Surrogate-model predictions

According to estimated r²SCAN+rVV10, a Ga (001)/CaGeN2 (110) stack (remark: this method failed a lab check: work of separation) has an ideal work of separation (W_sep) of 1.3 J m⁻².